Machine-learning estimates, not calculations

α-quartz SiO2, nearest-neighbour configuration of the Cu_i defect and a vacancy left by a missing O atom by ML-predicted HSE06 → binding energy (attraction positive) for v_O(0) + Cu_i(-1) → v_O–Cu_i(-1) 0.89 eV